Machine-learning estimates, not calculations

Calculations on Pd7Se4(110) on top of Ru4Si3(001) with surrogate r2SCAN+rVV10 yield a work per unit area to separate the interface into two free surfaces of 3.1 J m⁻².

With surrogate r2SCAN+rVV10, we obtain for Pm-3m NbO(100) on Fm-3m ZrN(100) a work per unit area to separate the interface into two free surfaces of 2.21 J m⁻².

With surrogate r2SCAN+rVV10, we obtain for CuMnAs(001) on top of Pd7Se4(100) a work per unit area to separate the interface into two free surfaces of 2.73 J m⁻².

Calculations on HoHg(110) on top of Nb3Si2(100) with surrogate r2SCAN+rVV10 yield a work per unit area to separate the interface into two free surfaces of 2.86 J m⁻².

With surrogate r2SCAN+rVV10, we obtain for SrNbO3(010) on top of SrTiO3(110) (remark: this method failed a lab check: work of separation) a work per unit area to separate the interface into two free surfaces of 1.7 J m⁻².

With surrogate r2SCAN+rVV10, we obtain for HoHg(111) on top of Hf3Te2(001) a work per unit area to separate the interface into two free surfaces of 1.22 J m⁻².

Calculations on Ag2F(01-11) on top of Ag3Sn(100) with surrogate r2SCAN+rVV10 yield a work per unit area to separate the interface into two free surfaces of 1.31 J m⁻².

Calculations on C2/m As2Te3(100) on R-3m LaCuO2(11-20) with surrogate r2SCAN+rVV10 yield a work per unit area to separate the interface into two free surfaces of 0.29 J m⁻².

Calculations on TiGa3(112) on top of NdS(100) with surrogate r2SCAN+rVV10 yield a work per unit area to separate the interface into two free surfaces of 1.39 J m⁻².

With surrogate r2SCAN+rVV10, we obtain for Sc5Ge3(10-10) on top of Mo(111) a work per unit area to separate the interface into two free surfaces of 3.63 J m⁻².

Calculations on fcc Co(110) on top of Cu15Si4(110) with surrogate r2SCAN+rVV10 yield a work per unit area to separate the interface into two free surfaces of 3.96 J m⁻².

With surrogate r2SCAN+rVV10, we obtain for TaB(010) on top of PdGe(101) a work per unit area to separate the interface into two free surfaces of 4.04 J m⁻².